Properties predicted by machine learning for materials that may not exist.

According to ML-r2SCAN with HSE06's shift, amorphous Sb57Ge20Se18Te5 (remark: a learned potential made the glass; this method failed a lab check) has an estimated Tauc gap of 0.27 eV.